Surrogate-model predictions

| compound | symmetry | case | functional | remark | result |
|---|---|---|---|---|---|
| aluminum nitride (AlN) | - | iron–iron defect pair (Fe_Al–Fe_Al) | ML-predicted hybrid DFT (HSE06) | shallow levels aren't counted | transition level above valence band (-1/-2) 3.99 eV |
| alpha-Al2O3 | R-3c | As on O's site next to S on O's site | surrogate hybrid DFT (HSE06) | shallow levels aren't counted | transition level above valence band (0/-1) 3.94 eV |
| zircon-type hafnium silicate | - | yttrium–arsenic defect pair (Y_Si–As_Hf) | ML-predicted hybrid DFT (HSE06) | shallow levels aren't counted | transition level above valence band (+1/0) 0.89 eV |
| beta-silicon nitride | - | cadmium–calcium defect pair (Cd_Si–Ca_Si) | surrogate hybrid DFT (HSE06) | shallow levels aren't counted | transition level above valence band (0/-1) 1.26 eV |
| ordered Hf0.5Zr0.5O2 | Pc | lithium–lanthanum defect pair (Li_Zr–La_Hf), chemically ordered alloy | ML-estimated hybrid DFT (HSE06) | shallow levels aren't counted | transition level above valence band (-1/-2) 1.46 eV |
| cubic diamond (carbon) | - | gallium–beryllium defect pair (Ga_C–Be_C) | ML-predicted hybrid DFT (HSE06) | shallow levels aren't counted | transition level above valence band (+1/0) 0.38 eV |
| 4H-silicon carbide | - | fluorine–aluminum defect pair (F_i–Al_C) | ML-estimated hybrid DFT (HSE06) | shallow levels aren't counted | transition level above valence band (-1/-2) 2.27 eV |
| beta-gallium oxide | - | copper–silicon defect pair (Cu_i–Si_Ga) | estimated hybrid DFT (HSE06) | shallow levels aren't counted | transition level above valence band (+2/0) 3.7 eV |
| gallium nitride (GaN) | - | beryllium–selenium defect pair (Be_i–Se_N) | ML-hybrid DFT (HSE06) | shallow levels aren't counted | transition level above valence band (+3/+1) 2.83 eV |
| hexagonal boron nitride | - | selenium–aluminum defect pair (Se_N–Al_B) | ML-hybrid DFT (HSE06) | shallow levels aren't counted | transition level above valence band (+1/0) 3.57 eV |
| rutile tin dioxide | P4_2/mnm | carbon–nitrogen defect pair (C_i–N_O) | ML-predicted hybrid DFT (HSE06) | shallow levels aren't counted | transition level above valence band (+3/+1) 2.11 eV |
| wurtzite BeO | P63mc | Si on Be's site next to interstitial F | ML-hybrid DFT (HSE06) | shallow levels aren't counted | transition level above valence band (-1/-3) 8.72 eV |
| α-quartz germanium dioxide | P3_121 | titanium–carbon defect pair (Ti_Ge–C_O) | ML-predicted hybrid DFT (HSE06) | shallow levels aren't counted | transition level above valence band (+2/+1) 2.36 eV |
| MgO | Fm-3m | As on O's site next to interstitial Na | estimated hybrid DFT (HSE06) | shallow levels aren't counted | transition level above valence band (+3/+2) 0.81 eV |
| IGZO (InGaZnO4) | P2/m | zinc–nitrogen defect pair (Zn_Ga–N_O), chemically ordered alloy | surrogate hybrid DFT (HSE06) | shallow levels aren't counted | transition level above valence band (+3/-1) 1.61 eV |
| silicon (Si) | - | nickel–hydrogen defect pair (Ni_i–H_i) | estimated hybrid DFT (HSE06) | shallow levels aren't counted | transition level above valence band (+1/-1) 0.63 eV |
| Si2N2O | Cmc21 | Ga on Si's site next to S on O's site | ML-estimated hybrid DFT (HSE06) | shallow levels aren't counted | transition level above valence band (0/-1) 1.98 eV |
| zinc-blende Si0.5Ge0.5 | F-43m | cobalt–phosphorus defect pair (Co_i–P_Si), chemically ordered alloy | ML-estimated hybrid DFT (HSE06) | shallow levels aren't counted | transition level above valence band (+1/0) 0.85 eV |
| 2H-tungsten disulfide | P6_3/mmc | chlorine–yttrium defect pair (Cl_i–Y_W) | ML-hybrid DFT (HSE06) | shallow levels aren't counted | transition level above valence band (0/-1) 0.3 eV |
| α-quartz silica | - | nitrogen–calcium defect pair (N_O–Ca_Si) | ML-predicted hybrid DFT (HSE06) | shallow levels aren't counted | transition level above valence band (-2/-3) 5.73 eV |
| zinc-blende GaAs | F-43m | Ag on Ga's site next to N on As's site | ML-predicted hybrid DFT (HSE06) | shallow levels aren't counted | transition level above valence band (-1/-2) 0.55 eV |
| anatase titanium dioxide | I4_1/amd | copper–chlorine defect pair (Cu_i–Cl_i) | surrogate hybrid DFT (HSE06) | shallow levels aren't counted | transition level above valence band (+1/0) 3.15 eV |
| rhombohedral lanthanum aluminate | - | scandium–scandium defect pair (Sc_La–Sc_Al) | ML-hybrid DFT (HSE06) | shallow levels aren't counted | transition level above valence band (+1/0) 0.32 eV |
| m-hafnium oxide | - | sulfur–rhenium defect pair (S_O–Re_Hf) | surrogate hybrid DFT (HSE06) | shallow levels aren't counted | transition level above valence band (+7/+5) 0.92 eV |
| indium phosphide (InP) | - | manganese–magnesium defect pair (Mn_i–Mg_In) | ML-predicted hybrid DFT (HSE06) | shallow levels aren't counted | transition level above valence band (+1/0) 0.86 eV |
| zinc-blende AlAs | F-43m | Be on Al's site next to K on Al's site | surrogate hybrid DFT (HSE06) | shallow levels aren't counted | transition level above valence band (-2/-3) 1.55 eV |
| monoclinic zirconia | P2_1/c | indium–calcium defect pair (In_Zr–Ca_Zr) | ML-predicted hybrid DFT (HSE06) | shallow levels aren't counted | transition level above valence band (0/-1) 0.84 eV |
| molybdenite (molybdenum disulfide) | P6_3/mmc | cobalt–vacancy defect pair (Co_i–Vac_Mo) | ML-predicted hybrid DFT (HSE06) | shallow levels aren't counted | transition level above valence band (0/-1) 0.29 eV |
| ZnTe | F-43m | Hf on Zn's site next to P on Te's site | ML-predicted hybrid DFT (HSE06) | shallow levels aren't counted | transition level above valence band (+1/-1) 1.79 eV |
| fluorite calcium fluoride | - | tellurium–sodium defect pair (Te_F–Na_Ca) | surrogate hybrid DFT (HSE06) | shallow levels aren't counted | transition level above valence band (-1/-2) 5.03 eV |
| ceria (CeO2) | - | nickel–vacancy defect pair (Ni_i–Vac_O) | estimated hybrid DFT (HSE06) | shallow levels aren't counted | transition level above valence band (+2/+1) 2.81 eV |
| c-indium oxide | - | tungsten–tungsten defect pair (W_In–W_In) | surrogate hybrid DFT (HSE06) | shallow levels aren't counted | transition level above valence band (+5/+4) 1.85 eV |